{"formula": "Pd(100) contact to 1L BiOBr", "xc": "ML-r²SCAN+rVV10", "unrelaxed work of separation W_sep [J/m2]": 0.80}
{"formula": "Ni(111) contact to 1L MoSi2N4", "xc": "ML-r²SCAN+rVV10", "unrelaxed work of separation W_sep [J/m2]": 0.52}
{"formula": "W(111) contact to 1L SnO", "xc": "ML-r²SCAN+rVV10", "unrelaxed work of separation W_sep [J/m2]": 2.26}
{"formula": "Pb(111) contact to 1L GaS", "xc": "ML-r²SCAN+rVV10", "unrelaxed work of separation W_sep [J/m2]": 0.30}
{"formula": "monolayer WS2 on Sb(01-12)", "xc": "ML-r²SCAN+rVV10", "unrelaxed work of separation W_sep [J/m2]": 0.35}
{"formula": "monolayer TiS3 on AuIn2(111)", "xc": "ML-r²SCAN+rVV10", "unrelaxed work of separation W_sep [J/m2]": 0.55}
{"formula": "Bi(0001) contact to 1L MoS2", "xc": "ML-r²SCAN+rVV10", "unrelaxed work of separation W_sep [J/m2]": 0.30}
{"formula": "monolayer Bi2Te3 on Sn(100)", "xc": "ML-r²SCAN+rVV10", "unrelaxed work of separation W_sep [J/m2]": 0.40}
{"formula": "Ag(110) contact to 1L antimonene", "xc": "ML-r²SCAN+rVV10", "unrelaxed work of separation W_sep [J/m2]": 0.91}
{"formula": "monolayer ZrSe2 on TiC(100)", "xc": "ML-r²SCAN+rVV10", "unrelaxed work of separation W_sep [J/m2]": 0.54}
{"formula": "monolayer BiOBr on CoSi2(110)", "xc": "ML-r²SCAN+rVV10", "unrelaxed work of separation W_sep [J/m2]": 0.29}
{"formula": "NbS2 contact to 1L α-In2Se3 (tetrahedral In down)", "xc": "ML-r²SCAN+rVV10", "unrelaxed work of separation W_sep [J/m2]": 0.26}
{"formula": "monolayer GaTe on Tl(0001)", "xc": "ML-r²SCAN+rVV10", "unrelaxed work of separation W_sep [J/m2]": 0.37}
{"formula": "monolayer WSSe (Se side down) on Zn(10-10)", "xc": "ML-r²SCAN+rVV10", "unrelaxed work of separation W_sep [J/m2]": 0.40}
{"formula": "Ti(0001) contact to 1L ZrSe2", "xc": "ML-r²SCAN+rVV10", "unrelaxed work of separation W_sep [J/m2]": 2.65}
{"formula": "Tl(10-10) contact to 1L BiOI", "xc": "ML-r²SCAN+rVV10", "unrelaxed work of separation W_sep [J/m2]": 0.32}